Crystal; Symmetry; Theory; Remark; Result
HgZnTe (6.25% Hg)/Zn0.625Cd0.375Se0.375Te0.625 heterostructure, coherently strained to (110)-oriented InAs; -; ML-HSE06 + SOC; this method failed a lab check; CBO (second layer − the first layer) -0.59 eV
orthorhombic AlNaRb2Sb2; Ibam; ML-r²SCAN+rVV10; -; valence-band hole effective mass 1.15 m₀
aluminum nitride (0001)–niobium monoboride interface; -; ML-r²SCAN with HSE06 band edges; this method failed a lab check; barrier height ΦBn 2.79 eV
In0.4375Ga0.5625As0.625P0.375/gallium phosphide heterostructure, coherently strained to (110)-oriented Al0.5Ga0.5P; -; ML-HSE06 + SOC; this method failed a lab check; VBO (first layer − the second layer) 0.74 eV